Estimates for ideal, clean interfaces

| Crystal | Method | Remark | Interface separation energy [J/m^2] |
|---|---|---|---|
| NaCl-type ThSe (100) on a hexagonal InN (112̄0) substrate | estimated r²SCAN+rVV10 | this method failed a lab check: work of separation | 2.57 |
| cubic ThN (111) on a phase III KNO₃ (112̄0) substrate | estimated r²SCAN+rVV10 | this method failed a lab check: work of separation | 5.93 |
| hexagonal WS₂ (0001) on an antifluorite Na₂O (111) substrate | estimated r²SCAN+rVV10 | - | 0.35 |
| cubic CdS (110) on a trigonal SiO₂ (101̄1) substrate | estimated r²SCAN+rVV10 | - | 1.37 |
| hexagonal Ti (101̄1) on a cubic SrTiO₃ (110) substrate | estimated r²SCAN+rVV10 | this method failed a lab check: work of separation | 2.86 |
| cubic YIr₂ (110) on a pyrochlore Bi₂Ru₂O₇ (110) substrate | estimated r²SCAN+rVV10 | - | 3.59 |
| orthorhombic ZrSi (010) on an orthorhombic SrSn (001) substrate | estimated r²SCAN+rVV10 | - | 1.25 |
| cubic LaRu₂ (100) on a tetragonal TiSb₂ (101) substrate | estimated r²SCAN+rVV10 | - | 2.72 |
| I4/mmm TiH2(112) on Pnma Ir2Si(010) | estimated r²SCAN+rVV10 | - | 3.46 |
| I4/mmm Sr4P2O(101) on P21 Te2O5(001) | estimated r²SCAN+rVV10 | - | 1.2 |
| fcc Cu (111) on a hexagonal SrIn₂P₂ (0001) substrate | estimated r²SCAN+rVV10 | this method failed a lab check: work of separation | 2.3 |
| cubic TaIr₃ (110) on a hexagonal InGaO₃ (112̄0) substrate | estimated r²SCAN+rVV10 | this method failed a lab check: work of separation | 2.9 |
| α-Nd₂S₃ (101) on a rhombohedral KHoS₂ (101̄4) substrate | estimated r²SCAN+rVV10 | - | 0.8 |
| P63/mmc BaAgP(0001) on R-3m Bi2Te2Se(0001) | estimated r²SCAN+rVV10 | - | 0.75 |
| hexagonal Re (0001) on a tetragonal YB₄ (100) substrate | estimated r²SCAN+rVV10 | - | 2.97 |
| I-42d CuInS2(101) on Fm-3m CeO2(111) | estimated r²SCAN+rVV10 | - | 0.72 |
| tetragonal CoPt (101) on a monoclinic SrAl₄O₇ (100) substrate | estimated r²SCAN+rVV10 | this method failed a lab check: work of separation | 0.79 |
| cubic LaPb₃ (100) on a cubic Ge (100) substrate | estimated r²SCAN+rVV10 | this method failed a lab check: work of separation | 1.5 |
| tetragonal Ti₅Si₄ (101) on a hexagonal Co (0001) substrate | estimated r²SCAN+rVV10 | - | 3.98 |
| Pnma YCuS2(001) on I-42d CuPN2(100) | estimated r²SCAN+rVV10 | - | 0.94 |
| β′-TaRu (111) on a hexagonal VB₂ (101̄1) substrate | estimated r²SCAN+rVV10 | - | 4.22 |
| tetragonal Hf₂Ge (211) on a trigonal MgCl₂ (0001) substrate | estimated r²SCAN+rVV10 | this method failed a lab check: work of separation | 0.18 |
| cubic Nb₃Sn (110) on a cubic PbTe (110) substrate | estimated r²SCAN+rVV10 | this method failed a lab check: work of separation | 2.43 |
| cubic PtSn₂ (111) on a rhombohedral Ba₂NF (101̄4) substrate | estimated r²SCAN+rVV10 | this method failed a lab check: work of separation | 1.11 |